## Co8Ba in I4/mmm
ML-r²SCAN results
interband part of Im ε(ω) at a photon energy of 2 eV: 19

## orthorhombic SrLaPt10 in Pmmm
ML-r²SCAN results
interband part of Im ε(ω) at a photon energy of 5 eV: 6.1

## Cu4GaZr3 in Pmma
ML-r²SCAN results
imaginary part of the relative permittivity at 633 nm: 19

## hexagonal Y3Mg6Al5Pd6 in P-6m2
ML-r²SCAN results
interband part of Im ε(ω) at a photon energy of 1 eV: 38